crystal & space group & method & modulus of rigidity [GPa] \\
\hline
Sr2Pd6BP & I4mm & ML-r2SCAN & 35.3 \\